These calculated values have been blurred a little, so none is exact

compound & symmetry & case & theory & remark & result \\
\hline
sapphire (alumina) & - & substitutional Y on the Al site neighboring an O vacancy defect ($\mathrm{Y_{Al}}$–$\mathrm{Vac_{O}}$) & approximate DFT-HSE06 & - & binding energy (positive if they attract) (Y_Al(0) + v_O(-2) → Y_Al–v_O(-2)) 1.52 eV \\
ZrSiO$_4$ (zirconium silicate) & I4$_1$/amd, No. 141 & substitutional P on the Si site neighboring a Si vacancy defect ($\mathrm{P_{Si}}$–$\mathrm{Vac_{Si}}$) & approximate DFT-HSE06 & P_Si–v_Si can rearrange into a lower defect; v_Si(0) can rearrange into a lower defect; the host may rearrange around v_Si(0); v_Si can rearrange into a lower defect & binding energy (positive if they attract) (between neutral defects) 3.83 eV \\
C & Fd-3m & Be on C's site next to Be on C's site & approximate DFT-HSE06 & - & binding energy (positive if they attract) (Be_C(0) + Be_C(0) → Be_C–Be_C(0)) 2.9 eV \\
GaN (gallium nitride) & P6$_3$mc, No. 186 & Ta diffusing interstitially, wurtzite, 2+ charge state, unpaired electrons: 1 & approximate DFT-HSE06 & - & migration barrier (within the (0 0 1) plane) 1.15 eV \\